Rough figures, taken from calculations and perturbed at random.

The predicted n-type SBH for α-Li₃N(112̄0) contacted by cubic niobium carbide (100) (remark: this method failed a lab check: a barrier's change between two metals on one substrate), using approximate r2SCAN+rVV10 with HSE06 band edges, is about 0.11 eV.
Q: What is the approximate r2SCAN with HSE06 band edges n-type SBH for barium on gallium arsenide (110) (remark: this method failed a lab check: a barrier's change between two contacts on one III–V crystal; this method failed a lab check: a barrier's change between two nitrides or other such compounds on Si or Ge)? A: 0.97 eV.
When Pm-3m ScPt3(100) on Cmce Ba2PdF6(100) (remark: this method failed a lab check: a barrier's change between two metals on one substrate) is treated with approximate r2SCAN+rVV10 with HSE06 band edges, the n-type SBH is about 1.26 eV.
Approximate r2SCAN+rVV10 with HSE06 band edges puts the n-type SBH for hexagonal tungsten diselenide (0001) contacted by cubic Cu₃Au(111) (remark: this method failed a lab check: a barrier's change between two metals on one substrate) at 0.2 eV.
Result for TiCu₂Al on boron arsenide (110) (remark: this method failed its lab check), approximate r2SCAN with HSE06 band edges level, n-type SBH: about 1.4 eV.
The approximate r2SCAN with HSE06 band edges result for the n-type SBH of ZrNi₃ on germanium(110) (remark: this method failed its lab check) is about 0.19 eV.
Going by approximate r2SCAN with HSE06 band edges, the n-type SBH for Ni2Ge on β-Ga2O3(001) (remark: this method failed its lab check) should be 0.8 eV.
For Pm-3m ScAl3(100) on Fm-3m CaTe(100) (remark: this method failed a lab check: a barrier's change between two metals on one substrate), the n-type SBH expected from approximate r2SCAN+rVV10 with HSE06 band edges is about 0.36 eV.
We report the approximate r2SCAN with HSE06 band edges n-type SBH for PdSn₃ on cadmium telluride (001) (remark: this method failed its lab check) as 0.7 eV.
For the n-type SBH for tantalum digermanide on gallium nitride (0001̄) (remark: this method failed its lab check), the approximate r2SCAN with HSE06 band edges value is 0.80 eV.
The predicted n-type SBH for cadmium on Cd₂SeTe(001) (remark: this method failed a lab check: a barrier's change between two contacts on one III–V crystal; this method failed a lab check: a barrier's change between two nitrides or other such compounds on Si or Ge), using approximate r2SCAN with HSE06 band edges, is about -0.16 eV.
